Properties predicted by machine learning for real and hypothetical materials (not simulated directly)

With ML-r2SCAN and r2SCAN+rVV10, we obtain for triclinic Mg5Te2Se4S2 (space group P-1, #2) a low-frequency dielectric constant of 19.4. With ML-DFT (r2SCAN), we obtain for the 3C-SiC(110)/barium monogermanide interface an interfacial energy of 1.99 J/m2. Calculations on a dilute Ni solute in W (space group Pm-3n) with ML-DFT (r2SCAN) yield a ΔH_sol (elemental solute reference) of 0.68 eV. Calculations on rhombohedral YAgHgS3 (space group R3m, #160) with ML-DFT (r2SCAN) yield a shear modulus G of 14.0 GPa. With ML-r2SCAN+rVV10, we obtain for the (Cd_Cu + Cu_Cd) defect complex in tetragonal Cu2CdGeTe4 (space group I-42m, #121) (charge: 0) an energy required to interchange two atoms on nearby lattice sites of 0.22 eV. With ML-r2SCAN with HSE06's shift, we obtain for non-crystalline W13.8Ta12.8O73.4 (remark: a learned potential made the glass; this method failed a lab check) a predicted optical band gap (Tauc) of 4.08 eV. With ML-hybrid DFT (HSE06), we obtain for triclinic Cs4MgZn5O8 (space group P1, #1) a predicted electronic band gap of 3.56 eV. Calculations on B_C in cubic diamond (carbon) with ML-DFT (r2SCAN) (remark: further charges may be stable) yield an E(1+/0) - E_VBM of 0.01 eV.